Estimates from a network trained on simulations for materials that may not exist (not calculations)

According to ML-r²SCAN+rVV10 with HSE06 band edges, F-43m GaSb(110) on C2/m Sc2Si2O7(010), fit 2 has a valence band offset Ev(GaSb) − Ev(Sc2Si2O7) of 3.78 eV. According to ML-RPBE, the (10-12) face of Sr2LaGe3O9 (space group P-3m1, No. 164) has a DFT-RPBE adsorption energy E_ads of H of -0.44 eV. According to ML-r²SCAN+rVV10 with HSE06 band edges, half-Heusler LiZnN(110) on an orthorhombic BaZnF4(010) substrate has a valence band offset Ev(LiZnN) − Ev(BaZnF4) of 5.35 eV. At the ML-r2SCAN level, Dy2YZn11Pd (space group Pnma, No. 62) shows a bulk modulus B0 of 92 GPa. At the ML-HSE06 level, the (30-2) face of TiSe3 (space group P21/m, No. 11) (from the bulk band edges) shows a valence band maximum below the vacuum level of 5.17 eV. According to ML-r²SCAN+rVV10, the (116) face of Ac2C2N (space group I41/amd, No. 141) has an electron work function of 2.18 eV. At the ML-r2SCAN level, CaGaPd2In4 (space group Amm2, No. 38) shows an enthalpy of formation of -0.53 eV atom⁻¹. At the ML-r2SCAN level, the (51-1) face of Co5Pt2 (space group C2/m, No. 12) shows a surface energy of 1.96 J/m2. According to ML-r²SCAN, quasi-harmonic to first order, Y3Th6N8 (space group P-31m, No. 162) has a mean linear thermal expansion coefficient at room temperature from r2SCAN of 7.5 ppm/K. According to ML-r²SCAN+rVV10 with HSE06 band edges, the single-layer WS2/NbC(100) interface (remark: this method failed a lab check) has an n-SBH of 0.23 eV. According to ML-r2SCAN, MgCoPd3Rh (space group P4mm, No. 99) has a shear modulus of 64 GPa. According to ML-r2SCAN, the (10-10) face of GdNi4B (space group P6/mmm, No. 191) has an electron work function of 3.83 eV. At the ML-r²SCAN+rVV10 level, amorphous La62Al38 oxide (remark: a learned potential made the glass) shows a Young's modulus of 88 GPa. At the ML-r²SCAN+rVV10 level, the single-layer ZrS2/PtTe interface shows a work per unit area to rigidly separate the interface of 0.29 J/m2. According to ML-r²SCAN+rVV10, amorphous Al51Hf24Zr15Si10 oxynitride with 50% N (remark: a learned potential made the glass) has a per-atom formation energy of -2.37 eV atom⁻¹. According to ML-PBEsol, SrZn15SiTeS17 (space group C2, No. 5) has a shear modulus of 27.9 GPa. At the ML-r²SCAN+rVV10 level, CaAu2O2 (space group I41/amd, No. 141) shows a bulk modulus B0 of 92 GPa. At the ML-r²SCAN+rVV10 with HSE06 band edges level, P42/mnm RuO2(100) on C2/m ZnV2O6(001) (remark: this method failed a lab check) shows an n-SBH of 1.43 eV. At the ML-r2SCAN level, AgScSe2 (space group I41/amd, No. 141) shows a r2SCAN electronic dielectric constant of 11.1. At the ML-HSE06 + SOC level, AlSb/In0.625Al0.125Ga0.25As on GaSb(001) (remark: this method failed a lab check) shows a valence band offset Ev(AlSb) − Ev(In0.625Al0.125Ga0.25As) of 0.13 eV. At the ML-HSE06 + SOC level, In0.0625Al0.9375As/Al0.5625Ga0.4375Sb on InAs(001) (remark: this method failed a lab check) shows a valence band offset Ev(In0.0625Al0.9375As) − Ev(Al0.5625Ga0.4375Sb) of -0.62 eV. According to ML-r2SCAN, the (011) surface of NaAgS (space group Pnma) has a surface energy of 0.36 J/m2. At the ML-r²SCAN with HSE06 band edges level, a silicon substitutional on nitrogen in LaGa7N8 (space group Cm, No. 8) (remark: further charges may be stable) shows a (0/-1) charge transition level above the VBM of 1.61 eV. According to ML-r2SCAN, La2ZnO4 (space group P42/ncm, No. 138) has a r2SCAN electronic dielectric constant of 4.54. According to ML-rev-vdW-DF2, Ca2LaSe (space group P4/nmm, No. 129) has a predicted band gap of 0.00 eV. At the ML-r²SCAN+rVV10 level, ScSbTe3 (space group Pnma) (at 300 K) shows a lattice thermal conductivity κl in the absence of isotopic disorder of 1.22 W/(m·K). At the ML-r2SCAN level, CaCeSc4Nb6O24 (space group P-1, No. 2) (remark: without LO-TO splitting) shows a top zone-centre optical mode of 830 1/cm. At the ML-r2SCAN level, CaPdPt2I2O11 (space group C2/c, No. 15) (300 K) shows a lattice thermal conductivity κl in the absence of isotopic disorder of 7.1 W/(m·K). At the ML-r²SCAN+rVV10 level, the (10-13) face of Pd3Au2Sb (space group P63/mmc, No. 194) shows an electron work function of 4.90 eV. According to ML-r2SCAN, Pd12GaBi3 (space group P4/mmm) has an enthalpy of formation of -0.28 eV atom⁻¹. According to ML-r2SCAN, amorphous Ti–Y–O (18.5 at.% Ti, 17.8 at.% Y and 63.7 at.% O) (remark: a learned potential made the glass) has a DC dielectric constant of 23.4. At the ML-r²SCAN+rVV10 level, a film of trigonal CaZn2P2(0001) on cubic TiN(100), coincidence cell 2 (remark: this method failed a lab check) shows an ideal work of separation of 1.00 J/m2.